Machine-learning estimates, not calculations

calcium pyrovanadate (001) grown on potassium sulfide (111); surrogate r²SCAN+rVV10; work of separation W_sep: 0.5 J/m2
zinc selenide (111)A grown on thorium dioxide (111); surrogate r²SCAN+rVV10; work of separation W_sep: 0.7 J/m2
R-3c Ga2O3(0001) on P-3m1 Ba5Ta4O15(0001); surrogate r²SCAN+rVV10; work of separation W_sep: 1.3 J/m2
chromium monoboride (010) grown on RbO(001); surrogate r²SCAN+rVV10 (remark: this method failed a lab check: work of separation); work of separation W_sep: 0.5 J/m2